Estimated by a model fitted to DFT

With ML-HSE06 hybrid DFT, we obtain for a complex of arsenic on the beryllium site and boron on the beryllium site in alpha-BeO a binding energy (positive if bound) for neutral pair from neutral constituents of 3.72 eV. With ML-predicted HSE06 hybrid DFT, we obtain for a complex of tin on the silicon site and interstitial carbon in zinc blende Si<sub>0.5</sub>Ge<sub>0.5</sub> (an ordered alloy) a binding energy (positive if bound) for Fermi energy at mid-gap of 0.27 eV. With ML-estimated HSE06 hybrid DFT, we obtain for a complex of sulfur on the oxygen site and interstitial carbon in bixbyite In<sub>2</sub>O<sub>3</sub> in Ia-3, #206 (remark: shallow levels aren't counted) a (0/+2) transition level above the valence band of 2.31 eV. With ML-HSE06 hybrid DFT, we obtain for Be on Al's site next to Cu on La's site in rhombohedral LaAlO3 in R-3c a binding energy (positive if bound) for Be<sub>Al</sub><sup>-1</sup> + Cu<sub>La</sub><sup>-2</sup> → (Be<sub>Al</sub>-Cu<sub>La</sub>)<sup>-3</sup> of -0.08 eV. With surrogate HSE06 hybrid DFT, we obtain for a complex of carbon on the zirconium site and interstitial iron in ZrSiO<sub>4</sub> in I4<sub>1</sub>/amd, #141 a binding energy (positive if bound) for C<sub>Zr</sub><sup>0</sup> + Fe<sub>i</sub><sup>+2</sup> → (C<sub>Zr</sub>-Fe<sub>i</sub>)<sup>+2</sup> of 2.3 eV. With ML-estimated HSE06 hybrid DFT, we obtain for a complex of zirconium on the gallium site and the gallium self-interstitial in wurtzite GaN in P6<sub>3</sub>mc, #186 (remark: shallow levels aren't counted) a (+1/+2) double donor level above the valence band of 2.79 eV. Calculations on a complex of tellurium on the oxygen site and interstitial nitrogen in low quartz (SiO<sub>2</sub>) with estimated HSE06 hybrid DFT (remark: shallow levels aren't counted) yield a (−1/0) acceptor level below the conduction band of 3.45 eV. With surrogate HSE06 hybrid DFT, we obtain for a complex of indium on the silicon site and yttrium on the silicon site in Si<sub>2</sub>N<sub>2</sub>O in Cmc2<sub>1</sub>, #36 a binding energy (positive if bound) for In<sub>Si</sub><sup>0</sup> + Y<sub>Si</sub><sup>0</sup> → (In<sub>Si</sub>-Y<sub>Si</sub>)<sup>0</sup> of 0.61 eV.